Values estimated by a neural network for known or invented materials.

| compound | symmetry | theory | formation energy per atom [eV atom⁻¹] |
|---|---|---|---|
| La$_{18}$Ta$_{2}$As$_{3}$P$_{9}$Se$_{6}$S$_{4}$ | No. 187 | ML-r2SCAN+rVV10 | -1.98 |